Predictions of a model fitted to DFT for possibly hypothetical materials (not simulated directly).

Within ML-r2SCAN, Hf4As (P4/nmm, #129) is found to have a predicted E_gap of 0.00 eV.

Within ML-SCAN, V2ZrCaO8 (I-4, #82) is found to have a predicted E_gap of 2.82 eV.

Rh7Ir2Fe3Mg2 (Pmmm, #47) was studied in ML-r2SCAN, where its predicted E_gap equals 0.00 eV.

Within ML-r²SCAN+rVV10, ZrMnSe4 (P2/m, #10) is found to have a predicted E_gap of 0.00 eV.

Within ML-r2SCAN, In5Nb3La2 (Cmc21, #36) is found to have a predicted E_gap of 0.00 eV.

Within ML-r2SCAN, W2CuTi3 (P4/mmm, #123) is found to have a predicted E_gap of 0.00 eV.

Within ML-r2SCAN, Cu2MnBa5Sb5 (Pma2, #28) is found to have a predicted E_gap of 0.00 eV.

GaRh4NbMg4 (Cmmm, #65) was studied in ML-r2SCAN, where its predicted E_gap equals 0.00 eV.